Every entry in this file is a machine-learned estimate of what the listed functional would return, not a calculated or measured result. Some random noise has been added.

At the estimated r2SCAN+rVV10 level, the work of separation (relaxed separated slabs minus the joined interface, per unit area, with the impurity on its preferred side) for Sn(100) deposited over 5.4e14 atoms/cm² of C on ε-TaN-type TaN(10-11) (remark: this method has passed no lab check, and failed one on pairs that react) is 1.14 J/m².
Q: What is the estimated r2SCAN+rVV10 relaxed separation work for In(101) on Ta-terminated Ta2N(0001) with 1.2e15 F atoms per square centimetre trapped beneath the film (remark: this method has passed no lab check, and failed one on pairs that react)? A: about 0.61 J/m².
Going by estimated r2SCAN+rVV10, the relaxed work of adhesion for the interface between Ta(110) and Ta2O5(100) containing Zr at a coverage of 1.00 ML (remark: this method failed a lab check: a work of adhesion's change between two substrates) should be about 2.8 J/m².
Q: What is the estimated r²SCAN relaxed work of separation (cost per unit area of detaching the film, with the impurity on the more favourable face) for Au(001) on MoB2(10-14) with N at a dose of 2.9e14 cm^-2 trapped beneath the film (remark: not checked against measurements)? A: 1.50 J/m².
Estimated r²SCAN | Ag(111)/corundum-type Al2O3(0001) with F at a coverage of 0.16 ML between film and substrate (remark: not checked against measurements) | work of separation after relaxation | 0.45 J/m²
When CuZn(110)/TaSi2(11-21) with a sheet density of 1.4e15 Zr atoms per cm² between film and substrate (remark: not checked against measurements) is treated with estimated r²SCAN, the relaxed work of adhesion is 2.73 J/m².
With estimated r²SCAN, the relaxed interfacial work of separation for the Ag(111)/Mo-terminated Mo2B(001) interface after the addition of Mg impurities at 6.5e14 cm⁻² (remark: not checked against measurements) is 2.0 J/m².
The work of separation (relaxed separated slabs minus the joined interface, per unit area, with the impurity on its preferred side) obtained with estimated r²SCAN for the Bi(0001)/Sc2O3(110) stack with Cl at 8.8 atoms per nm² between the layers (remark: not checked against measurements) is 0.5 J/m².
With estimated r²SCAN, the relaxed separation work (lower of the values for leaving the impurity on the film or on the substrate) for an overlayer of CuAu(101) on Hf-terminated HfB2(0001) with 7.8 atoms/nm² of F at the buried interface (remark: not checked against measurements) is 1.0 J/m².
The estimated r²SCAN prediction for the relaxed work of separation (cost per unit area of detaching the film, with the impurity on the more favourable face) of Au(111) on VC(001) with 2.3e14 atoms/cm² of O where the two meet (remark: not checked against measurements) is about 0.3 J/m².
[estimated r²SCAN] The work of separation (relaxed, with the impurity staying on whichever surface gives the lower energy) for the Cu(111)/NiGe(011) boundary decorated with 4.2 atoms of O per square nanometre (remark: not checked against measurements) is 1.56 J/m².
The estimated r²SCAN number for the relaxed separation work (lower of the values for leaving the impurity on the film or on the substrate) of Ag(001) on HfSi(111) with an amount of C equivalent to 1/3 ML where the two meet (remark: not checked against measurements) is about 1.74 J/m².
The relaxed adhesion energy (work per area to split the interface, minimized over which surface keeps the impurity) that estimated r2SCAN+rVV10 assigns to Au(001) on NaCl(001) with 6.5e14 C atoms per square centimetre trapped beneath the film (remark: this method failed a lab check: a work of adhesion's change between two substrates) is 0.4 J/m².
The entry for N-terminated tungsten carbide-type TaN(10-12) coated with Cu(001), with a sheet density of 8.0e14 B atoms per cm² at the boundary (remark: this method has passed no lab check, and failed one on pairs that react) records the estimated r2SCAN+rVV10 interfacial work of separation (both surfaces relaxed, impurity retained by the one that binds it more strongly) as 2.3 J/m².
Within the estimated r²SCAN approximation, the work of separation (relaxed, with the impurity staying on whichever surface gives the lower energy) for the Al(001)/TaSi2(11-21) boundary decorated with P at a dose of 8.7e14 cm^-2 (remark: not checked against measurements) takes the value 1.21 J/m².
Evaluating the relaxed film-substrate work of separation for a layer of In(101) on a substrate of Al-terminated AlB2(0001) with a sheet density of 5.7e14 N atoms per cm² sandwiched between them (remark: not checked against measurements) with estimated r²SCAN gives about 0.7 J/m².
